Machine-learning estimates, not calculations

[surrogate HSE06] monoclinic ZrO2, In substituting for Zr adjacent to Si substituting for Zr: complex binding energy for total charge +1 = 0.59 eV
[estimated HSE06] β-Ga2O3, nearest-neighbour configuration of the K interstitial and S at a site normally held by O (remark: shallow levels aren't counted): +5/+3 level relative to the VBM = 0.87 eV
[surrogate r2SCAN] SrTiO3 in I4/mcm, N atom at an interstitial site, q = +1, tetragonal: migration barrier = 1.23 eV
[surrogate HSE06] α-quartz SiO2, nearest-neighbor pair of a hafnium atom occupying a silicon site and bromine on the oxygen site (remark: shallow levels aren't counted): ε(+2/+1) above the valence band maximum = 0.4 eV
[surrogate HSE06] GeO2 in P3121, Mo_i carrying total charge +2, α-quartz: migration barrier = 1.26 eV
[ML-HSE06] wurtzite AlN, Sc_Al-C_i complex (remark: shallow levels aren't counted): transition level above valence band (-1/-2) = 3.81 eV
[ML-predicted HSE06] HfZrO4 in Pc, Ti substituting for Zr and B occupying one Zr site on neighbouring sites, an ordered alloy (remark: shallow levels aren't counted): +2/+1 charge-state transition energy above the VBM = 0.62 eV
[ML-r2SCAN] C, Mo on C moving with a neighbouring V_C carrying total charge -2, diamond-cubic: migration enthalpy = 7.67 eV
[estimated HSE06] BeO in P63mc, vacancy-assisted Ge on Be sites (with V_Be) carrying total charge -2, wurtzite: rate-limiting migration barrier = 2.44 eV
[estimated HSE06] CaF2 in Fm-3m, Mo substituting for Ca next to the C-on-F substitution (remark: shallow levels aren't counted): transition level above valence band (+2/+1) = 3.8 eV
[ML-estimated r2SCAN] Ge in Fd-3m, Si atom at an interstitial site in the 0 charge state, diamond-cubic: migration enthalpy = 0.64 eV
[estimated HSE06] h-BN, interstitial beryllium paired with an O_i interstitial: binding energy at E_F = mid-gap = 3.22 eV
[surrogate HSE06] 3C-SiC, nearest-neighbor pair of Te substituting for Si and N at a C site (remark: shallow levels aren't counted): position of the +2/+1 level above the VBM = 1.34 eV
[surrogate HSE06] cubic BAs in F-43m, Ge_B-N_As pair: binding energy at E_F = the valence band's top = 0.5 eV
[estimated r2SCAN] bixbyite Sc2O3, mobile interstitial Co, q = +2: energy barrier for diffusion (excluding formation) = 1.47 eV
[estimated HSE06] α-Al2O3, complex of an iron atom occupying an aluminum site and antimony on the aluminum site: complex binding energy, Fe_Al(-1) + Sb_Al(-2) → Fe_Al–Sb_Al(-3) = -0.08 eV